Surrogate-model predictions

Crystal & Functional & Remark & Work of separation [J/m²] \\
\hline
Pd7Se2(001)/hafnium digermanide (010) stack & estimated r2SCAN+rVV10 & - & 3.08 \\
hexagonal carbon(0001)/calcium orthostannate (010) stack & estimated r2SCAN+rVV10 & this method failed a lab check: work of separation & 0.38 \\
zinc selenide (110)/InGaAs2(112) [zincblende (110)] stack & estimated r2SCAN+rVV10 & - & 1.23 \\
β-Co(111)/YbIn(110) stack & estimated r2SCAN+rVV10 & - & 2.7 \\
I4/mmm Ba2ZnN2(001) on P21/c TlAsS2(001) & estimated r2SCAN+rVV10 & - & 0.7 \\
lanthanum monoselenide (100)/magnesium hydride (110) stack & estimated r2SCAN+rVV10 & this method failed a lab check: work of separation & 0.91 \\
lanthanum tristannide (111)/gold(100) stack & estimated r2SCAN+rVV10 & - & 2.18 \\
AuSn(10-10)/Zr2Se(010) stack & estimated r2SCAN+rVV10 & - & 2.16 \\
Fm-3m SrSe(100) on P63mc GaN(10-10) & estimated r2SCAN+rVV10 & - & 0.75 \\
Hf2N2S(0001)/rhombohedral indium monoselenide (0001) stack & estimated r2SCAN+rVV10 & - & 0.27 \\
Fm-3m DyH2(111) on Fd-3m C(100) & estimated r2SCAN+rVV10 & this method failed a lab check: work of separation & 3.77 \\
Ir(111) on CdF2(111) (fluorite structure) & estimated r2SCAN+rVV10 & this method failed a lab check: a work of adhesion's change between two substrates & 0.8 \\
Ti5Se4(110)/iron(111) stack & estimated r2SCAN+rVV10 & - & 1.98 \\
BaAg2(112)/tetragonal germanium dioxide (110) stack & estimated r2SCAN+rVV10 & this method failed a lab check: work of separation & 1.64 \\
RbLuSe2(0001)/sodium azide (01-12) stack & estimated r2SCAN+rVV10 & - & 0.22 \\
lead(110)/Hf3Si2(110) stack & estimated r2SCAN+rVV10 & - & 2.45 \\